A fitted model's guesses for possibly hypothetical materials (not simulated directly):

Task: estimate the ML-r2SCAN+rVV10 result for BrCs2GeHSi (P2_1/m) (300 K).
Answer: median MFP of heat-carrying phonons 10.9 nm

Task: estimate the ML-r2SCAN result for ZnAl2SnN4 (I-4) (at 300 K).
Answer: median MFP of heat-carrying phonons 373 nm

Task: estimate the ML-r2SCAN result for LaN3W (C2/c) (300 K).
Answer: median MFP of heat-carrying phonons 34.2 nm

Task: estimate the ML-r2SCAN result for MgO6Sc2Sn (R3) (300 K).
Answer: median MFP of heat-carrying phonons 88 nm

Q: What does ML-r2SCAN+rVV10 give for As8MgSn2SrTe6 (I-4) (300 K)?
A: The median MFP of heat-carrying phonons is 5.5 nm.

Q: What does ML-r2SCAN+rVV10 give for CdNd2S2Se2 (P2_1) (300 K)?
A: The median MFP of heat-carrying phonons is 26.3 nm.

Q: What does ML-r2SCAN give for GaN3W (Ama2) (300 K)?
A: The median MFP of heat-carrying phonons is 90 nm.

Task: estimate the ML-r2SCAN result for LaYGa2O6 (Pmc21) (at 300 K).
Answer: median MFP of heat-carrying phonons 46 nm

Q: What does ML-r2SCAN give for SrSn(PO4)2 (C2/c) (at 300 K)?
A: The median MFP of heat-carrying phonons is 21.3 nm.

Q: What does ML-r2SCAN+rVV10 give for TlYTe2 (R-3m) (at 300 K)?
A: The median MFP of heat-carrying phonons is 14.0 nm.

Q: What does ML-r2SCAN+rVV10 give for As4Cd3Sr (P6_3/mmc) (300 K)?
A: The median MFP of heat-carrying phonons is 36 nm.

Q: What does ML-r2SCAN+rVV10 give for FLaS2Sr (I422) (300 K)?
A: The median MFP of heat-carrying phonons is 11.8 nm.

Q: What does ML-r2SCAN give for F6MgPbRh (P4_2nm) (300 K)?
A: The median MFP of heat-carrying phonons is 12.0 nm.

Q: What does ML-r2SCAN+U give for GeO4V (Pmn2_1) (300 K)?
A: The median MFP of heat-carrying phonons is 50 nm.

Q: What does ML-r2SCAN give for AlI2Te2 (P-6m2) (300 K)?
A: The median MFP of heat-carrying phonons is 11.9 nm.

Q: What does ML-r2SCAN+rVV10 give for CsSe3Sn (P-1) (300 K)?
A: The median MFP of heat-carrying phonons is 11.3 nm.

Q: What does ML-r2SCAN+U give for CaF5Ge (C2/c) (300 K)?
A: The median MFP of heat-carrying phonons is 2.72 nm.

Q: What does ML-r2SCAN give for K2SnP2O7 (P21/c) (at 300 K)?
A: The median MFP of heat-carrying phonons is 7.3 nm.

Task: estimate the ML-r2SCAN result for As7LiMg6Sr4 (P-6c2) (300 K).
Answer: median MFP of heat-carrying phonons 26.1 nm

Q: What does ML-r2SCAN+U give for MgNiO4Sn (Imma) (300 K)?
A: The median MFP of heat-carrying phonons is 202 nm.

Task: estimate the ML-r2SCAN result for Ba2N3V (C2/c) (300 K).
Answer: median MFP of heat-carrying phonons 9.5 nm

Task: estimate the ML-r2SCAN+rVV10 result for Tl6Se5 (C2/m) (at 300 K).
Answer: median MFP of heat-carrying phonons 4.1 nm

Task: estimate the ML-r2SCAN result for CuF6Hf (R-3) (300 K).
Answer: median MFP of heat-carrying phonons 8.3 nm

Q: What does ML-r2SCAN give for BaIn4Sb6 (C2/c) (at 300 K)?
A: The median MFP of heat-carrying phonons is 32.4 nm.

Q: What does ML-r2SCAN give for Ba3Mg2Cu2P4 (P-3m1) (at 300 K)?
A: The median MFP of heat-carrying phonons is 23.0 nm.

Task: estimate the ML-r2SCAN+rVV10 result for K2Te3 (Cmc2_1) (300 K).
Answer: median MFP of heat-carrying phonons 12.2 nm

Task: estimate the ML-r2SCAN+U result for HfMnO4 (Imma) (300 K).
Answer: median MFP of heat-carrying phonons 26.1 nm

Task: estimate the ML-r2SCAN+rVV10 result for AsRbSn (P6_3mc) (300 K).
Answer: median MFP of heat-carrying phonons 25.7 nm

Task: estimate the ML-r2SCAN result for Cr3GaMn2S8 (R-3m) (300 K).
Answer: median MFP of heat-carrying phonons 138 nm

Q: What does ML-r2SCAN give for Ba3MgO9Os2 (P6_3/mmc) (300 K)?
A: The median MFP of heat-carrying phonons is 30.3 nm.

Task: estimate the ML-r2SCAN result for O4Sc2SiTe (Pbcm) (300 K).
Answer: median MFP of heat-carrying phonons 12.7 nm

Task: estimate the ML-r2SCAN result for Be3HgTe4 (P-43m) (300 K).
Answer: median MFP of heat-carrying phonons 63 nm